Estimates, from a fitted model

# ML-estimated incompressibility [GPa]; ML-estimated fusion temperature [K]; ML-estimated ΔH_f [eV atom⁻¹]; ML-estimated Debye temperature Θ_D [K]; ML-estimated modulus of rigidity [GPa]
SnC (tin monocarbide) 139, 1450, 0.49, 465, 100
Er-V compound ErV2 89, 1522, 0.01, 206, 26
AlTi2 110, 1787, -0.31, 492, 59
As3LiO9Pb 68, 1087, -1.5, 353, 36
Gd-Al-Pt compound GdAlPt4 188, 1993, -1.0, 261, 72
Zr5Bi3 94, 1879, -0.58, 198, 40
CGe2Nb2 158, 1780, -0.41, 389, 90
BaMnO2 83, 1747, -2.5, 312, 35